The numbers that follow are not calculations or measurements: all are machine-learned estimates of what the specified method would give. Some random noise has been added.

Applied to a substitutional Be atom at the interface that Si(001) forms with amorphous SiO2 (remark: an idealized interface; a learned potential made the glass), ML-estimated r2SCAN gives the interfacial segregation energy as -1.4 eV.
Result for Zn on a host lattice site at the interface of Si(001) with an overlayer of VIr (remark: an idealized interface), ML-estimated r2SCAN level, interfacial segregation energy: about -1.94 eV.
ML-estimated r2SCAN | a single Au interstitial located at the Si(001)/HfNi2Si2 boundary (remark: an idealized interface) | segregation energy (negative when the best interface site is more stable than a site inside the semiconductor) | about -2.0 eV
[ML-estimated r2SCAN] The interfacial dopant segregation energy for an interstitial C atom in the interfacial region of amorphous Sc0.9Si0.1O1.55/Ge(001) (remark: an idealized interface; a learned potential made the glass) is -0.8 eV.
The segregation energy per dopant atom for Se on the Si sublattice at the Si(110) face beneath a layer of Er3Si5 (remark: an idealized interface), according to ML-estimated r2SCAN, is -4.6 eV.
Note that the ML-estimated r2SCAN best-site segregation energy for a single Mn interstitial at the interface of Si(001) with an overlayer of ScB2 (relaxed from COD 1510831) (remark: an idealized interface) is about -1.9 eV.
Method: ML-estimated r2SCAN; property: interface segregation energy (lowest-energy interface site minus semiconductor bulk site); structure: the S_i defect at an interface site in the Zr5Ge3/Si(110) stack (remark: an idealized interface); value: -1.5 eV.
This section concerns one vanadium atom in an interstitial position at the interface of amorphous Al0.6Si0.4O1.7 on Si(001) (remark: an idealized interface; a learned potential made the glass), whose best-site segregation energy (interface minus semiconductor interior) in ML-estimated r2SCAN is about 0.00 eV.
According to ML-estimated r2SCAN, the segregation energy for the LaSe (relaxed from COD 1539378)/SiGe(001) heterointerface hosting interstitial Na (remark: an idealized interface) equals -1.6 eV.
We report the ML-estimated r2SCAN segregation energy (energy change on moving the dopant from inside the semiconductor to its most stable interface site) for PtGe on Si(111) with an extra Li atom between lattice sites at the interface (remark: an idealized interface) as -1.11 eV.
Within the ML-estimated r2SCAN approximation, the best-site segregation energy for substitutional Sb at the PtGe/Si(111) interface (remark: an idealized interface) takes the value -0.68 eV.
Evaluating the bulk-to-interface segregation energy for interstitial O at the interface between TiPdGe and SiGe(001) (remark: an idealized interface) with ML-estimated r2SCAN gives -1.1 eV.
